Output of a DFT surrogate for known or invented materials (not calculations).

| formula | symmetry | functional | result |
|---|---|---|---|
| orthorhombic ZrCu$_4$ | Pnma | ML-DFT (r2SCAN) | plasma frequency 3.15 eV |
| monoclinic BaY$_2$Ni$_4$Ga$_2$ | C2/m | ML-DFT (r2SCAN) | plasma frequency 3.21 eV |
| monoclinic Ti$_2$V$_4$C$_5$ | P2/m | ML-DFT (r2SCAN) | plasma frequency 3.33 eV |
| tetragonal TiMoC$_2$ | P4/mmm | ML-DFT (r2SCAN) | plasma frequency 6.34 eV |
| Lu5Pb3Ge | Cmc21 | ML-DFT (r2SCAN) | plasma frequency 1.98 eV |
| Nd2InPdPbAu | P-1 | ML-DFT (r2SCAN) | plasma frequency 2.56 eV |
| orthorhombic Ba$_2$Au$_3$Sb | Fmmm | ML-DFT (r2SCAN) | plasma frequency 2.57 eV |
| orthorhombic Cu$_3$Si$_3$PbW$_4$ | Pnma | ML-DFT (r2SCAN) | plasma frequency 2.65 eV |
| YZr2Ir2Sn3 | Amm2 | ML-DFT (r2SCAN) | plasma frequency 3.03 eV |
| Y35TaAlIr16Ru7 | P21/m | ML-DFT (r2SCAN) | plasma frequency 1.71 eV |
| orthorhombic Ca$_2$Ni$_5$Zn$_5$ | Pmmm | ML-DFT (r2SCAN) | plasma frequency 4.44 eV |
| orthorhombic RuCo$_2$Ga$_3$ | Cmcm | ML-DFT (r2SCAN) | plasma frequency 3.19 eV |
| monoclinic Zn$_7$InGaRu$_6$ | Pm | ML-DFT (r2SCAN) | plasma frequency 3.40 eV |
| TiFe2Co5 | I4/mmm | ML-DFT (r2SCAN) | plasma frequency 4.15 eV |
| rhombohedral BaPt$_6$Ga$_{12}$ | R$\bar{3}$m | ML-DFT (r2SCAN) | plasma frequency 2.60 eV |
| hexagonal Nb$_2$Pd$_3$Pt$_4$ | P$\bar{6}$2m | ML-DFT (r2SCAN) | plasma frequency 3.20 eV |
| tetragonal S$_3$MgN$_2$ | P4/mmm | ML-DFT (r2SCAN) | plasma frequency 3.67 eV |
| Cr3Ni3B4Te4 | Fmm2 | ML-DFT (r2SCAN) | plasma frequency 1.86 eV |
| orthorhombic ZrHfB$_4$ | Immm | ML-DFT (r2SCAN) | plasma frequency 4.66 eV |
| triclinic Y$_2$Zr$_4$Sb$_6$AuSe$_3$ | P1 | ML-r²SCAN, from the Fermi surface | direction-averaged plasma frequency 2.70 eV |
| Au2Pd3Sn2 | R-3m | ML-DFT (r2SCAN) | plasma frequency 6.14 eV |
| tetragonal Sr$_4$Y$_2$Mg$_2$Ni$_9$Ge$_7$ | P$\bar{4}$m2 | ML-DFT (r2SCAN) | plasma frequency 3.30 eV |
| monoclinic Y$_5$Zn$_3$Ga$_2$Ag$_{70}$ | Cc | ML-DFT (r2SCAN) | plasma frequency 4.19 eV |
| hexagonal Gd$_2$HoGeAu | P$\bar{6}$m2 | ML-DFT (r2SCAN) | plasma frequency 2.34 eV |